Surrogate-model predictions

Compound  Method  Remark  Interfacial work of separation [J/m^2]
I4/mmm TiAl3 (001) deposited on Fm-3m MnS (100)  estimated r2SCAN+rVV10  this method failed a lab check: work of separation  2.1
Pm-3m HoTl (100) deposited on Pca21 PtGeSe (010)  estimated r2SCAN+rVV10  this method failed a lab check: work of separation  2.7
Pnna SnWO4 (010) deposited on R-3 CaPtF6 (01-12)  estimated r2SCAN+rVV10  -  0.4
Fm-3m NdS (100) deposited on I4/mmm Hf3Te2 (001)  estimated r2SCAN+rVV10  -  0.5
Pm-3n V3Sn(111) on Pnnm Ti2Se(110)  estimated r2SCAN+rVV10  -  4
Im-3m W(110) on Pnma Ni2Si(001)  estimated r2SCAN+rVV10  -  4.9
Fm-3m PrH2 (110) deposited on Cmcm ScGe2 (010)  estimated r2SCAN+rVV10  -  1.9
Pm-3m TiRu(110) on P63/mmc TaS2(0001)  estimated r2SCAN+rVV10  -  2.6
P-3m1 Ta2C (10-10) deposited on I4/mcm V5Si3 (100)  estimated r2SCAN+rVV10  -  5.6
Pm-3m BaZrO3 (100) deposited on P4/nmm NaMgAs (001)  estimated r2SCAN+rVV10  -  1.6
aluminium diboride-structured YB2 (10−11)–Cd (0001) interface  estimated r2SCAN+rVV10  this method has passed no lab check, and failed one on pairs that react  1.7
Pm-3n V3Si (110) deposited on Cmcm BaPd (010)  estimated r2SCAN+rVV10  -  1.8
Pm-3m VTc (111) deposited on Pmmn Ag3Sn (001)  estimated r2SCAN+rVV10  -  3.1
Fm-3m Al (100) deposited on Fm-3m ScB12 (100)  estimated r2SCAN+rVV10  -  2.7
P63/mmc Ti (10-10) deposited on P-6m2 WC (10-10)  estimated r2SCAN+rVV10  -  6
Pbcn Mo2C (111) deposited on R-3 Mo3Te4 (10-11)  estimated r2SCAN+rVV10  -  2.3
Fm-3m NdTe (100) deposited on Fm-3m SrS (100)  estimated r2SCAN+rVV10  this method failed a lab check: work of separation  0.9
P-6m2 NbN (10-10) deposited on P4/nmm CuMnAs (001)  estimated r2SCAN+rVV10  -  2.3
P-4m2 InGaAs2 (100) [zincblende (110)] deposited on P-3m1 BaMg2Bi2 (0001)  estimated r2SCAN+rVV10  -  0.8
Pm-3m MgAg (100) deposited on P63/mcm Hf5Ge3 (0001)  estimated r2SCAN+rVV10  -  2.5
Pn-3m Ag2O(110) on P-4m2 AlInAs2(100) [zincblende (110)]  estimated r2SCAN+rVV10  -  1.9
Im-3m Nb (100) deposited on Pm-3n V3Si (100)  estimated r2SCAN+rVV10  -  4.7
Pm-3m NbRh3(110) on Pm-3m YMg(110)  estimated r2SCAN+rVV10  -  4.5
I4/mmm In (110) deposited on P63/mmc MnBi (10-10)  estimated r2SCAN+rVV10  -  1.1
P42/mnm Ti2N (110) deposited on P6/mmm YGa2 (0001)  estimated r2SCAN+rVV10  -  3.4
Pm-3m LaSn3 (111) deposited on P63/mmc Sr (0001)  estimated r2SCAN+rVV10  -  1.5
I4/mcm TlInSe2 (211) deposited on R-3m CaCN2 (01-12)  estimated r2SCAN+rVV10  -  0.5
Pnma TiSi (001) deposited on P63/mcm Hf5Ge3 (10-11)  estimated r2SCAN+rVV10  -  3
Cmcm Fe3Al2Si4 (010) deposited on Im-3m Li (110)  estimated r2SCAN+rVV10  -  2.1
Fm-3m HfN (100) deposited on P-3m1 MgI2 (01-11)  estimated r2SCAN+rVV10  this method failed a lab check: work of separation  0.6
P63/mmc PdTe (10-10) deposited on Pm-3m KMgH3 (110)  estimated r2SCAN+rVV10  this method failed a lab check: work of separation  0.6
Pm-3m SrTl(110) on Fm-3m Al(110)  estimated r2SCAN+rVV10  -  1.7